| Formula | Space group | System | Theory | Remark | Result |
|---|---|---|---|---|---|
| CsSr3Ti2Ta2O12 | R-3m | - | ML-r2SCAN, from the Fermi surface | - | direction-averaged plasma frequency 1.9 eV |
| tetragonal VZrIr2 | P4/mmm, No. 123 | - | ML-DFT (r2SCAN) | - | bulk modulus B 235 GPa |
| amorphous Hf0.6Sc0.4O1.8/ML MoS2 stack | - | - | ML-r2SCAN with hybrid band edges | a learned potential made the glass; this method failed a lab check | conduction-edge offset (insulator relative to the semiconductor) 2.5 eV |
| orthorhombic Cs3Ge8Bi(132) surface | Imm2, No. 44 | - | ML-DFT (r2SCAN) | - | valence band maximum below the vacuum level 3.4 eV |
| rhombohedral Bi2Te3(0001)/tetragonal InGaSb2(100) [zincblende (110)] heterointerface | - | - | ML-r2SCAN+rVV10 with HSE06 band edges | - | Ev(film) - Ev(substrate) -0.9 eV |
| orthorhombic Ba2BiInS5 | Pmc21, No. 26 | N_S | ML-DD-RSH-CAM | further charges may be stable | acceptor ionization energy (0/-) 1.0 eV |
| amorphous Al0.58Ti0.29Hf0.13O1.71 | - | - | ML-r2SCAN+rVV10 | a learned potential made the glass | formation energy per atom -3.3 eV/atom |
| rhombohedral ordered K0.125Li0.875VO2 | R-3m, No. 166 | neutral v_Li, Li-rich conditions | ML-r2SCAN+U | - | energy of formation 2.1 eV |
| NbC/GaN(0001) Schottky junction | - | - | ML-r2SCAN with HSE06 band edges | this method failed a lab check | ΦBn 1.1 eV |
| W5Si3/GaN(000-1) Schottky junction | - | - | ML-r2SCAN with HSE06 band edges | this method failed a lab check | ΦBn 0.3 eV |
| tetragonal TiVMn2(001) surface | I4/mmm, No. 139 | - | ML-DFT (r2SCAN) | - | specific surface energy 2.1 J/m² |
| monoclinic CsSn2Ge3 | C2/m, No. 12 | - | ML-DFT (r2SCAN) | - | bulk modulus B 39 GPa |